## CaYRh2Ge2 in P4mm
ML-r²SCAN results
ω_p: 3.24 eV

## chromium molybdenum tungsten oxide Cr₄Mo₂W₉O₄₅ in Pmc2₁, #26, T = 300 K
ML-r2SCAN+U results
lattice thermal conductivity κ_l in the absence of isotopic disorder: 2.25 W/m·K

## Sr14Al21Fe5Si29 in Cmme
ML-r²SCAN results
bulk modulus B_0: 75 GPa

## amorphous Si72La28 oxide
an ML model of a learned potential results
density: 3.43 g cm⁻³